- In0.125Ga0.875As/InP on GaAs(110): ML-HSE06 with spin–orbit coupling (remark: this method failed a lab check) VBO (In0.125Ga0.875As − InP) 0.29 eV
- HgZnTe (Hg fraction 0.5625)–InAlAs (In fraction 0.6875) heterointerface, (001) orientation, at the in-plane lattice constant of AlSb: ML-HSE06 with spin–orbit coupling (remark: this method failed a lab check) VBO (Hg0.5625Zn0.4375Te − In0.6875Al0.3125As) 0.30 eV
- AlGaP (Al fraction 0.1875)–Al0.875Ga0.125As0.75P0.25 heterointerface, (001) orientation, at the in-plane lattice constant of Zn0.875Cd0.125S: ML-HSE06 with spin–orbit coupling (remark: this method failed a lab check) VBO (Al0.1875Ga0.8125P − Al0.875Ga0.125As0.75P0.25) -0.14 eV
- In0.4375Al0.5625As0.875P0.125–In0.125Al0.3125Ga0.5625As0.8125P0.1875 heterointerface, (001) orientation, at the in-plane lattice constant of GaAs0.125P0.875: ML-HSE06 with spin–orbit coupling (remark: this method failed a lab check) VBO (In0.4375Al0.5625As0.875P0.125 − In0.125Al0.3125Ga0.5625As0.8125P0.1875) 0.00 eV
- AlAsP (P fraction 0.375)–ZnCdSe (Zn fraction 0.875) heterointerface, (001) orientation, at the in-plane lattice constant of ZnSe: ML-HSE06 with spin–orbit coupling (remark: this method failed a lab check) VBO (AlAs0.625P0.375 − Zn0.875Cd0.125Se) 0.28 eV
- In0.4375Ga0.5625As/Al0.0625Ga0.9375Sb on GaSb(001): ML-HSE06 with spin–orbit coupling (remark: this method failed a lab check) VBO (In0.4375Ga0.5625As − Al0.0625Ga0.9375Sb) -0.34 eV
- ZnCdSe (Zn fraction 0.125)–AlAsSb (Sb fraction 0.75) heterointerface, (001) orientation, at the in-plane lattice constant of InP: ML-HSE06 with spin–orbit coupling (remark: this method failed a lab check) VBO (Zn0.125Cd0.875Se − AlAs0.25Sb0.75) -1.14 eV
- InAlAs (In fraction 0.5625)–In0.5Al0.125Ga0.375As heterointerface, (001) orientation, at the in-plane lattice constant of GaAs0.5Sb0.5: ML-HSE06 with spin–orbit coupling (remark: this method failed a lab check) VBO (In0.5625Al0.4375As − In0.5Al0.125Ga0.375As) -0.16 eV